Estimates for ideal, clean interfaces

[surrogate r2SCAN+rVV10] P21/c neodymium phosphate (010)/R-3m yttrium oxyfluoride (0001) interface: work of separation per unit area = 0.63 J m⁻²
[surrogate r2SCAN+rVV10] P-421c Pd4Se (100)/Fm-3m cobalt (100) interface: work of separation per unit area = 3.58 J m⁻²
[surrogate r2SCAN+rVV10] I4/mcm silver tetrafluoroaurate (100)/I-42d CaGeN2 (001) interface: work of separation per unit area = 2.2 J m⁻²
[surrogate r2SCAN+rVV10] Fd-3m TiW (110) [bcc (110)]/Pnnm OsAs2 (101) interface (remark: this method failed a lab check: work of separation): work of separation per unit area = 4.1 J m⁻²
[surrogate r2SCAN+rVV10] I4/mmm Rb2HgO2 (001)/Fm-3m rubidium chloride (100) interface: work of separation per unit area = 0.19 J m⁻²
[surrogate r2SCAN+rVV10] Fd-3m PrMg2(111) on Fm-3m Ag(111): work of separation per unit area = 1.89 J m⁻²
[surrogate r2SCAN+rVV10] R-3 calcium hexafluoroplatinate (01-12)/I-42d silica (101) interface: work of separation per unit area = 1.48 J m⁻²
[surrogate r2SCAN+rVV10] P63/mmc ruthenium (10-10)/Pm-3m Sr3SnO (110) interface: work of separation per unit area = 2.02 J m⁻²
[surrogate r2SCAN+rVV10] Fm-3m scandium antimonide (100)/Fm-3m lithium selenide (110) interface (remark: this method failed a lab check: work of separation): work of separation per unit area = 0.76 J m⁻²
[surrogate r2SCAN+rVV10] F-43m GaN(110) on P-3m1 Tm2O2S(0001): work of separation per unit area = 1.47 J m⁻²
[surrogate r2SCAN+rVV10] Fm-3m Ir(111) on I4/mmm Ca4P2O(110) (remark: this method failed a lab check: work of separation): work of separation per unit area = 1.44 J m⁻²
[surrogate r2SCAN+rVV10] P42/nmc zirconia (001)/I-42d copper aluminum disulfide (110) interface: work of separation per unit area = 1.51 J m⁻²
[surrogate r2SCAN+rVV10] P4/nmm CaHI(001) on Fd-3m Ge(100): work of separation per unit area = 0.32 J m⁻²
[surrogate r2SCAN+rVV10] Fm-3m copper (110)/I41md tantalum arsenide (103) interface: work of separation per unit area = 2.36 J m⁻²
[surrogate r2SCAN+rVV10] R-3m Ti8C5 (01-12)/P4/nmm tin monoxide (001) interface (remark: this method failed a lab check: work of separation): work of separation per unit area = 0.94 J m⁻²
[surrogate r2SCAN+rVV10] chromium (110)/carbon (111) (diamond type) (remark: this method failed its lab check): interface separation energy = 2.8 J m⁻²
[surrogate r2SCAN+rVV10] Im-3m iron (110)/P42/mnm magnesium fluoride (110) interface (remark: this method failed a lab check: work of separation): work of separation per unit area = 0.76 J m⁻²
[surrogate r2SCAN+rVV10] Pm-3m SmRh (100)/Pnma chrome carbide (001) interface: work of separation per unit area = 4.33 J m⁻²
[surrogate r2SCAN+rVV10] P63/mmc hafnium (0001)/C2/c Pd5B2 (100) interface: work of separation per unit area = 4.33 J m⁻²
[surrogate r2SCAN+rVV10] Fm-3m strontium chloride (111)/P-4m2 AlInAs2 (100) [zincblende (110)] interface: work of separation per unit area = 0.41 J m⁻²
[surrogate r2SCAN+rVV10] Pm-3m TiRe(100) on R-3c AlF3(01-12) (remark: this method failed a lab check: work of separation): work of separation per unit area = 0.81 J m⁻²
[surrogate r2SCAN+rVV10] Im-3m tungsten (110)/P-4m2 InGaP2 (112) [zincblende (110)] interface (remark: this method failed a lab check: work of separation): work of separation per unit area = 3.06 J m⁻²
[surrogate r2SCAN+rVV10] P63/mmc hafnium (10-10)/Fm-3m titanium carbide (100) interface: work of separation per unit area = 3.71 J m⁻²
[surrogate r2SCAN+rVV10] Pm-3m LaPb3 (100)/Fm-3m terbium nitride (100) interface (remark: this method failed a lab check: work of separation): work of separation per unit area = 1.42 J m⁻²
[surrogate r2SCAN+rVV10] I4/mmm VNi3 (112)/P3112 V6C5 (0001) interface: work of separation per unit area = 5.64 J m⁻²
[surrogate r2SCAN+rVV10] C2/m Pt3Si(10-1) on Fm-3m Ba2MgWO6(110) (remark: this method failed a lab check: work of separation): work of separation per unit area = 1.39 J m⁻²
[surrogate r2SCAN+rVV10] I4/mcm dimolybdenum boride (211)/I4/mmm TiGa3 (112) interface: work of separation per unit area = 3.76 J m⁻²
[surrogate r2SCAN+rVV10] P-3m1 CaZn2As2 (0001)/Fm-3m potassium hexachloropalladate(IV) (111) interface: work of separation per unit area = 0.87 J m⁻²
[surrogate r2SCAN+rVV10] Cmcm VB(010) on R-3m RbLuSe2(10-14) (remark: this method failed a lab check: work of separation): work of separation per unit area = 1.24 J m⁻²
[surrogate r2SCAN+rVV10] I4/mmm praseodymium oxytelluride (101)/I41/amd yttrium phosphate (100) interface: work of separation per unit area = 0.66 J m⁻²
[surrogate r2SCAN+rVV10] P4/mmm TiAlN2(001) [rock salt (100)] on P63/mmc Mo2GaC(10-12): work of separation per unit area = 3.09 J m⁻²
[surrogate r2SCAN+rVV10] Pnnm Ti2Se (100)/Fm-3m rubidium oxide (110) interface (remark: this method failed a lab check: work of separation): work of separation per unit area = 1.23 J m⁻²